Learned estimates of DFT results for known or invented materials (not first-principles results):

We ran ML-r²SCAN+rVV10 on BiAlSe₃ (Cmc2₁) and found that its Debye temperature from the first moment of the phonon density of states is 297 K.

When RbSc₄Ag₉Po₉Te₂ (R3̄) is calculated with ML-r²SCAN+rVV10, the Debye temperature from the first moment of the phonon density of states is 182 K.

We ran ML-r²SCAN+rVV10 on Sr₃Sn₄GeAs₈ (P1̄) and found that its Debye temperature from the first moment of the phonon density of states is 246 K.

When Sc₇BeSiN₉ (I4mm) is calculated with ML-r2SCAN, the Debye temperature from the first moment of the phonon density of states is 796 K.

We ran ML-r²SCAN+U on Ra₂Ni₃F₁₀ (C2/m) and found that its Debye temperature from the first moment of the phonon density of states is 465 K.

When NiPBr3 (C2/m) is calculated with ML-r²SCAN+rVV10, the Debye temperature from the first moment of the phonon density of states is 319 K.

We ran ML-r2SCAN on Gd2Si2O7 (Fd-3m) and found that its Debye temperature from the first moment of the phonon density of states is 819 K.

When stannite-type Cu₂CdSnTe₄ is calculated with ML-r²SCAN+rVV10, the Debye temperature from the first moment of the phonon density of states is 221 K.